Surrogate-model predictions for real and hypothetical materials (not calculations)

[an ML model of a learned potential] amorphous Si₀.₄₁Y₀.₃₄Sc₀.₂₅O₁.₇: density = 3.75 g/cm³
[ML-r²SCAN and HSE06] DyVO₄ in I4₁/a: electronic permittivity = 4.39
[ML-r2SCAN] Rh₂GaSb in P4/nmm: formation energy = -0.49 eV per atom
[ML-r2SCAN] AlGa₃Si₆Te₉Se₄(112̄0) surface in P3m1: surface energy = 0.53 J/m²
[ML-r²SCAN+rVV10] Fe (110)/Bi₂Se₃ (0001) junction (remark: this method failed a lab check): work of separation = 1.89 J/m²
[ML-r2SCAN] HgZnSi2As3P in P1, (101) surface: surface energy = 0.69 J/m²
[ML-r2SCAN] ordered Zn₀.₅Cd₀.₅S(101) surface in I4̄2d: ionization energy = 6.24 eV
[ML-r2SCAN] mullite-type YMn₂O₅: electronic permittivity = 5.88
[ML-r²SCAN with HSE06 band edges] CaGa2O4 in Pna21, Mg on Ga's site (remark: further charges may be stable): transition level above valence band (0/-1) = 1.55 eV
[ML-HSE06] Rb₂ZrW₂TeO₁₂ in C2/m, neutral point defect v_O, O-rich growth conditions: formation energy = 2.20 eV
[ML-r2SCAN] CaNiPt₃B(131) surface in Cmmm: work function = 4.37 eV
[ML-r²SCAN with HSE06's shift] amorphous Sb44In6Se50 (remark: a learned potential made the glass; this method failed a lab check): estimated Tauc gap = 0.84 eV